Estimated by a model fitted to DFT

According to ML-predicted r2SCAN+rVV10, LaTaO4(100) on a Cu3NbSe4(110) substrate has an ideal work of separation of 0.8 J/m².
According to ML-predicted r2SCAN+rVV10, Zr9S2(001) on a Zr3GeO8(001) substrate (remark: this method failed a lab check: work of separation) has an ideal work of separation of 2.8 J/m².
At the ML-predicted r2SCAN+rVV10 level, YPt3(111) on a CuAlSe2(103) substrate (remark: this method failed a lab check: work of separation) shows an ideal work of separation of 2 J/m².
At the ML-predicted r2SCAN+rVV10 level, Co2Al9(001) on a Na(100) substrate shows an ideal work of separation of 1.1 J/m².
At the ML-predicted r2SCAN+rVV10 level, Tb(0001) on a BeSe(111)A substrate (remark: this method failed a lab check: work of separation) shows an ideal work of separation of 2.1 J/m².
According to ML-predicted r2SCAN+rVV10, Na(110) on NiSi(210) (MnP structure) (remark: this method has passed no lab check, and failed one on pairs that react) has an ideal work of separation of 1.7 J/m².
According to ML-predicted r2SCAN+rVV10, TiSi2(001) [Cmcm] on a fcc Co(100) substrate has an ideal work of separation of 4.2 J/m².
According to ML-predicted r2SCAN+rVV10, LaTaO4(001) on a K3Bi(0001) substrate has an ideal work of separation of 0.8 J/m².
At the ML-predicted r2SCAN+rVV10 level, Mo2C(101) on a Sr2NI(0001) substrate (remark: this method failed a lab check: work of separation) shows an ideal work of separation of 0.6 J/m².
According to ML-predicted r2SCAN+rVV10, Pd(110) on a LaNbO4(22-1) substrate (remark: this method failed a lab check: work of separation) has an ideal work of separation of 1.3 J/m².
According to ML-predicted r2SCAN+rVV10, W2B(001) on a LiPb(10-11) substrate has an ideal work of separation of 2.6 J/m².
According to ML-predicted r2SCAN+rVV10, Sn(100) on BaWO4(101) (scheelite structure) (remark: this method failed a lab check: a work of adhesion's change between two substrates) has an ideal work of separation of 0.4 J/m².
According to ML-predicted r2SCAN+rVV10, Cmmm Nb5B6(010) on P4/mbm Nb3B2(100) has an ideal work of separation of 5.6 J/m².
At the ML-predicted r2SCAN+rVV10 level, P63/mmc MnAs(10-10) on R-3m PdCoO2(01-12) shows an ideal work of separation of 1.4 J/m².
At the ML-predicted r2SCAN+rVV10 level, R3c Ag3AsS3(11-20) on I4/mcm TlSe(100) shows an ideal work of separation of 0.4 J/m².
At the ML-predicted r2SCAN+rVV10 level, Cr5B3(112) on a TiRu(100) substrate shows an ideal work of separation of 4.7 J/m².
According to ML-predicted r2SCAN+rVV10, R3m NiS(11-20) on F-43m AlP(110) (remark: this method failed a lab check: work of separation) has an ideal work of separation of 1.6 J/m².
According to ML-predicted r2SCAN+rVV10, Cu(100) on a TiSi2(021) [Cmcm] substrate has an ideal work of separation of 3 J/m².
According to ML-predicted r2SCAN+rVV10, the Pb(001)–GaPO4(01−12) interface (remark: this method failed a lab check: a work of adhesion's change between two substrates) has an ideal work of separation of 0.3 J/m².
At the ML-predicted r2SCAN+rVV10 level, ZrSiSe(001) on a SrTe(100) substrate (remark: this method failed a lab check: work of separation) shows an ideal work of separation of 0.3 J/m².
At the ML-predicted r2SCAN+rVV10 level, Co2B(101) on a LaZn5(10-10) substrate shows an ideal work of separation of 3.4 J/m².
According to ML-predicted r2SCAN+rVV10, NiO(100) on a CaCl2(010) substrate has an ideal work of separation of 0.4 J/m².
According to ML-predicted r2SCAN+rVV10, Fm-3m Pd(110) on C2/m SrBi2O4(100) (remark: this method failed a lab check: work of separation) has an ideal work of separation of 1 J/m².
At the ML-predicted r2SCAN+rVV10 level, SrSn(111) on a Pt(110) substrate shows an ideal work of separation of 3.5 J/m².
According to ML-predicted r2SCAN+rVV10, I4/mmm Pt2Si(101) on Pm-3m LiTl(110) has an ideal work of separation of 2.3 J/m².
According to ML-predicted r2SCAN+rVV10, Fm-3m Pt(110) on P63/mmc Ta2GaC(0001) has an ideal work of separation of 6.2 J/m².
At the ML-predicted r2SCAN+rVV10 level, F-43m BeS(111)A on P-3m1 CaZn2As2(0001) shows an ideal work of separation of 0.6 J/m².
According to ML-predicted r2SCAN+rVV10, RuO2(101) on a rhombohedral LaAlO3(10-11) substrate (remark: this method failed a lab check: work of separation) has an ideal work of separation of 1.4 J/m².
According to ML-predicted r2SCAN+rVV10, the Pb(001)–Na2O(110) interface (remark: this method failed a lab check: a work of adhesion's change between two substrates) has an ideal work of separation of 0.7 J/m².
At the ML-predicted r2SCAN+rVV10 level, Co2MnAl(110) on a ZnAl2S4(110) substrate (remark: this method failed a lab check: work of separation) shows an ideal work of separation of 1.4 J/m².
At the ML-predicted r2SCAN+rVV10 level, CaSe(100) on a Ba3P4(110) substrate shows an ideal work of separation of 0.5 J/m².
According to ML-predicted r2SCAN+rVV10, TiSi2(001) [Fddd] on a BaBiO3(010) substrate (remark: this method failed a lab check: work of separation) has an ideal work of separation of 2.5 J/m².